ML-r2SCAN meta-GGA predicts that crystalline MoNbN₂ on a-Al₂O₃ (remark: a learned potential made the glass; this method failed a lab check) has an effective gate work function φ_m,eff of 3.57 eV. ML-r2SCAN meta-GGA gives hexagonal Sr₃HfN₄ (space group P6̄m2) an incompressibility of 89 GPa. ML-r2SCAN meta-GGA predicts that Si as a dilute alloying solute in hexagonal Zr (space group P6₃/mmc) has a heat of solution ΔH_sol from the pure element of -0.98 eV. ML-r2SCAN+rVV10 predicts that orthorhombic KY₂CuTeSe₃ (space group Cmcm) has an estimated electronic band gap of 1.10 eV.